Estimated by a model fitted to DFT

We ran surrogate r2SCAN+rVV10 on a film of TaIr₃(100) (Pm3̄m) on Pd₃Te₂(021) (Cmcm) and found that its ideal work of separation is 4 J/m^2.